Machine-learning estimates, not calculations

Q: What does estimated r2SCAN+rVV10 give for F-43m SiGe(110) covered by Fm-3m HfN(100) (remark: this method failed a lab check: work of separation)?
A: The work of separation is 2.37 J/m².

Q: What does estimated r2SCAN+rVV10 give for Pna21 BiInO3(110) on Fm-3m CsF(100)?
A: The work of separation is 0.51 J/m².

Task: estimate the estimated r2SCAN+rVV10 result for P63/mmc Hf(10-11) covered by Fddd TiGe2(111).
Answer: work of separation 3.5 J/m²

Task: estimate the estimated r2SCAN+rVV10 result for C2/m CoGe(110) on Fm-3m GeTe(110) (remark: this method failed a lab check: work of separation).
Answer: work of separation 1.66 J/m²

Q: What does estimated r2SCAN+rVV10 give for Pnnm InS(010) covered by I4/mmm MoSi2(101) (remark: this method failed a lab check: work of separation)?
A: The work of separation is 1.79 J/m².

Q: What does estimated r2SCAN+rVV10 give for P42/mnm ZnF2(100) covered by Pm-3m VRh3(110) (remark: this method failed a lab check: work of separation)?
A: The work of separation is 1.56 J/m².

Task: estimate the estimated r2SCAN+rVV10 result for P6/mmm YCo5(10-10) covered by Fd-3m LaMg2(111).
Answer: work of separation 3.54 J/m²

Task: estimate the estimated r2SCAN+rVV10 result for Pm-3m KZnF3(100) covered by I4/mmm La2O2Te(101).
Answer: work of separation 1.24 J/m²